Surrogate-model predictions for possibly hypothetical materials:

* Ca₄ZnGePd₃ [Amm2]: ML-r2SCAN shear modulus 22.8 GPa
* Ga₆V₂SmIO₁₉ [R3m]: ML-r2SCAN+rVV10 shear modulus 62 GPa
* indium metaphosphate (InP₃O₉) [P2₁/c]: ML-r2SCAN shear modulus 29.4 GPa
* HoMn2Cu6Pd8Au2 [P1]: ML-r2SCAN shear modulus 49 GPa
* ordered Ba₀.₅Ca₀.₅Te [P3̄m1]: ML-r2SCAN+rVV10 shear modulus 21.5 GPa
* Cs2U3HfO12 [R-3m]: ML-r2SCAN shear modulus 41.6 GPa
* KBaCO₃F [P6̄m2]: ML-r2SCAN shear modulus 20.9 GPa
* Zr2OsIrSb2 [P-4m2]: ML-r2SCAN shear modulus 66 GPa
* InCsTe₂ [I4/mcm]: ML-r2SCAN+rVV10 shear modulus 12.0 GPa
* Ag₁₆Ga₃Ba₁₀ [P4̄2₁m]: ML-r2SCAN shear modulus 13.2 GPa
* Tl₂SbF₇ [P1̄]: ML-r2SCAN shear modulus 6.5 GPa
* Co₃In₃Zn₉Mn₈Mg [P4/mmm]: ML-r2SCAN shear modulus 43.6 GPa
* IrAgLa₃ [Cmcm]: ML-r2SCAN shear modulus 14.6 GPa
* AgBS₂ [I4̄2d]: ML-r2SCAN shear modulus 32.3 GPa
* RuNbFeO₆ [P3̄1c]: ML-r2SCAN shear modulus 88 GPa
* Ni₂ScAsP [P3̄m1]: ML-r2SCAN shear modulus 60 GPa